Estimates, from a fitted model

Short answer: ML-estimated compression modulus of TbPd2Si is 144 GPa.
Chapter 3 focuses on EuAg2Te2, with an ML-estimated phonon thermal conductivity of 0.351 W m⁻¹ K⁻¹.
fwiw the ML-estimated band gap of Sc(CuO)3 is 2.17 electron volts
Per our discussion, Mg2Ge0.84Si0.16 has an ML-estimated coefficient of thermal conductivity of 4.3 W/(m K).